Within ML-r²SCAN on a learned potential's paths, O migration by the interstitial mechanism in Ca6Al2O in Fm-3m (path: the easiest) is found to have a migration barrier of 1.3 eV. Migration of the Zn interstitial in ordered ZnSe<sub>0.25</sub>Te<sub>0.75</sub> in P-43m, no. 215 (ion charge: 2, path: the easiest) was studied in ML-r²SCAN on a learned potential's paths, where its migration barrier equals 0.5 eV. Within ML-r²SCAN on a learned potential's paths, migration of the C interstitial in Sc<sub>4</sub>CPS<sub>2</sub> in P2/m, no. 10 (path: the easiest) is found to have a migration barrier of 0.9 eV. Within ML-HSE06 on a learned potential's paths, Ca diffusion via vacancies in calcium molybdenum oxide (CaMoO<sub>4</sub>) in I4<sub>1</sub>/a, no. 88 (ion charge: 2, path: the easiest) is found to have a migration barrier of 1.9 eV. S diffusion via vacancies in Sb<sub>2</sub>Te<sub>2</sub>S in R-3m, no. 166 (ion charge: -2, path: the easiest) was studied in ML-r²SCAN+rVV10 on a learned potential's paths, where its migration barrier equals 1.1 eV. Pt migration by the vacancy mechanism in Pt6Nb5 in P63/mmc (path: the easiest) was studied in ML-r²SCAN on a learned potential's paths, where its migration barrier equals 1.8 eV. Na diffusion via vacancies in disodium oxide (Na<sub>2</sub>O) in Ama2, no. 40 (ion charge: 1, path: the easiest) was studied in ML-r²SCAN on a learned potential's paths, where its migration barrier equals 0.1 eV. O migration by the vacancy mechanism in Ba8Zr6SnPdO24 in I4mm (charge: -2, path: the easiest) was studied in ML-HSE06 on a learned potential's paths, where its migration barrier equals 0.9 eV. O diffusion via vacancies in VO<sub>2</sub>(IO<sub>3</sub>) in Cc, no. 9 (ion charge: -2, path: the easiest) was studied in ML-r²SCAN on a learned potential's paths, where its migration barrier equals 0.7 eV. Cu migration by the interstitial mechanism in CuGaSe2 in I-42d (charge: 1, path: the easiest) was studied in ML-HSE06 on a learned potential's paths, where its migration barrier equals 0.1 eV. Bi diffusion via vacancies in Bi<sub>2</sub>S<sub>2</sub>Te in P2<sub>1</sub>, no. 4 (ion charge: 3, path: the easiest) was studied in ML-HSE06 on a learned potential's paths, where its migration barrier equals 1.0 eV. Al diffusion via vacancies in GaAl<sub>5</sub> in P6<sub>3</sub>22, no. 182 (path: the easiest) was studied in ML-r²SCAN on a learned potential's paths, where its migration barrier equals 0.6 eV. Within ML-r²SCAN on a learned potential's paths, Cd diffusion via vacancies in sodium cadmium orthophosphate (NaCdPO<sub>4</sub>) in Pnma, no. 62 (ion charge: 2, path: the easiest) is found to have a migration barrier of 1.0 eV. Within ML-HSE06 on a learned potential's paths, Li diffusion via vacancies in LiMnSe<sub>2</sub> in Pnnm, no. 58 (ion charge: 2, path: the easiest) is found to have a migration barrier of 0.4 eV. Within ML-HSE06 on a learned potential's paths, Zn diffusion via vacancies in Al<sub>18</sub>Zn<sub>7</sub>InSn<sub>7</sub>Sb<sub>33</sub> in C2, no. 5 (ion charge: 3, path: the easiest) is found to have a migration barrier of 1.6 eV. Within ML-HSE06 on a learned potential's paths, Ba diffusion via vacancies in Ba<sub>7</sub>SrSi<sub>8</sub>O<sub>24</sub> in I4mm, no. 107 (ion charge: 2, path: the easiest) is found to have a migration barrier of 1.7 eV. Migration of the Pd interstitial in SrPd<sub>2</sub>Ag<sub>2</sub> in P-3m1, no. 164 (path: the easiest) was studied in ML-r²SCAN on a learned potential's paths, where its migration barrier equals 0.6 eV. In migration by the interstitial mechanism in InP in F-43m (charge: 3, path: the easiest) was studied in ML-r²SCAN on a learned potential's paths, where its migration barrier equals 0.9 eV. Within ML-r²SCAN+U on a learned potential's paths, Cu diffusion via vacancies in CuTcO<sub>4</sub> in I4<sub>1</sub>/a, no. 88 (ion charge: 2, path: the easiest) is found to have a migration barrier of 0.8 eV. Within ML-r²SCAN on a learned potential's paths, O diffusion via vacancies in CrB<sub>2</sub>O<sub>6</sub> in Pnma, no. 62 (ion charge: -2, path: the easiest) is found to have a migration barrier of 1.0 eV. Within ML-r²SCAN on a learned potential's paths, migration of the Al interstitial in ordered Al<sub>0.25</sub>Ga<sub>0.75</sub>P in P-43m, no. 215 (ion charge: 3, path: the easiest) is found to have a migration barrier of 1.3 eV. Migration of the Sc interstitial in ScSb<sub>3</sub>S<sub>6</sub> in R-3m, no. 166 (ion charge: 3, path: the easiest) was studied in ML-r²SCAN+rVV10 on a learned potential's paths, where its migration barrier equals 1.3 eV. Sr migration by the interstitial mechanism in Sr3Ga3Ge2SbO14 in P321 (charge: 2, path: the easiest) was studied in ML-r²SCAN on a learned potential's paths, where its migration barrier equals 0.6 eV. Ba migration by the vacancy mechanism in Ba4SnIr2O12 in R-3m (charge: 2, path: the easiest) was studied in ML-HSE06 on a learned potential's paths, where its migration barrier equals 1.8 eV.